the Cu1 Ni5 Pt4(20-1) surface (space group C2/m, monoclinic) was studied in ML-r²SCAN, where its specific surface energy equals 1.90 J/m^2.

the Si1 Ti2 V1(211) surface (space group P42/n, tetragonal) was studied in ML-r²SCAN, where its specific surface energy equals 2.21 J/m^2.